Surrogate-model predictions

Formula	Functional	Remark	Work of separation [J/m^2]
tetragonal PaAs2(001) on top of tetragonal TaO2(100)	ML-estimated r²SCAN+rVV10	-	1.65
rhombohedral Ti8C5(0001) on top of rhombohedral MgPSe3(0001)	ML-estimated r²SCAN+rVV10	this method failed a lab check: work of separation	3.64
Im-3m Fe(110) on P6/mmm ZrB2(10-11)	ML-estimated r²SCAN+rVV10	-	4.22
cubic MnO(100) on top of tetragonal CsN3(112)	ML-estimated r²SCAN+rVV10	-	0.62
TiSi2(001) (Fddd) on top of anti-ThCr2Si2-type La2BiO2(103)	ML-estimated r²SCAN+rVV10	-	1.6
hexagonal TaS2(0001) on top of rhombohedral Sb(0001)	ML-estimated r²SCAN+rVV10	-	0.43
P42/mnm ZnF2(100) on P-4m2 InGaSb2(001) [zincblende (100)]	ML-estimated r²SCAN+rVV10	-	0.45
rutile-type RuO2(101) on top of cubic LaH2(111)	ML-estimated r²SCAN+rVV10	-	3.79
Al(111)/SiO2(100) (rutile type)	ML-estimated r²SCAN+rVV10	this method failed a lab check: a work of adhesion's change between two substrates	0.33
CrB-type NiB(010) on top of B2 PrCd(110)	ML-estimated r²SCAN+rVV10	-	2.59
Fe(110) on BN(110) (zinc blende structure)	ML-estimated r²SCAN+rVV10	this method failed its lab check	2.52
trigonal BaZnO2(0001) on top of tetragonal Ba2CaWO6(101)	ML-estimated r²SCAN+rVV10	-	1.78
t-HfO2(001) on top of rhombohedral RbDyO2(0001)	ML-estimated r²SCAN+rVV10	-	0.27
Na(110)/ilmenite-structured MgTiO3(0001)	ML-estimated r²SCAN+rVV10	this method failed a lab check: a work of adhesion's change between two substrates	1.02
Ce(001) on VSi2(11−21) (C40 structure)	ML-estimated r²SCAN+rVV10	this method has passed no lab check, and failed one on pairs that react	2.96
rhombohedral Ni3Se2(01-12) on top of monoclinic Te2O5(001)	ML-estimated r²SCAN+rVV10	this method failed a lab check: work of separation	0.54
I4/mmm In(110) on Cmcm La3TaO7(100)	ML-estimated r²SCAN+rVV10	this method failed a lab check: work of separation	0.92
low-BaSi2O5(100) on top of hexagonal LiO(10-10)	ML-estimated r²SCAN+rVV10	-	0.78
face-centered cubic Al(110) on top of A15 Nb3Au(110)	ML-estimated r²SCAN+rVV10	-	3.71
cubic SrO(100) on top of tetragonal TlAlF4(001)	ML-estimated r²SCAN+rVV10	-	0.44
rhombohedral Ti2O3(11-20) on top of monoclinic Pt3Si(11-1)	ML-estimated r²SCAN+rVV10	-	2.59
WC-type ZrTe(10-11) on top of tetragonal CdZnTe2(112) [zincblende (110)]	ML-estimated r²SCAN+rVV10	this method failed a lab check: work of separation	1.32
I4/mcm Zr2Si(101) on C2/m Ni3Sn4(100)	ML-estimated r²SCAN+rVV10	-	3.28
orthorhombic HfSi(001) on top of tetragonal HgCdTe2(001) [zincblende (100)]	ML-estimated r²SCAN+rVV10	this method failed a lab check: work of separation	1.1
pyrochlore Bi2Ru2O7(100) on top of tetragonal ZrS(001)	ML-estimated r²SCAN+rVV10	-	1.66
hexagonal Ru2B3(10-12) on top of hexagonal close-packed Lu(0001)	ML-estimated r²SCAN+rVV10	-	4.32
face-centered cubic Pd(110) on top of H-phase Ti2AlN(10-10)	ML-estimated r²SCAN+rVV10	-	3.66
cuprite Cu2O(110) on top of cubic BeSe(110)	ML-estimated r²SCAN+rVV10	-	0.8
Fm-3m LaMg3(110) on Pm-3m Fe4N(110)	ML-estimated r²SCAN+rVV10	-	2.78
antifluorite K2S(111) on top of yellow TlI(111)	ML-estimated r²SCAN+rVV10	-	0.34
P6/mmm TaB2(10-12) on Pnma NiSi(111)	ML-estimated r²SCAN+rVV10	-	4.04
cubic HfRu(110) on top of hexagonal Mg(0001)	ML-estimated r²SCAN+rVV10	-	2.44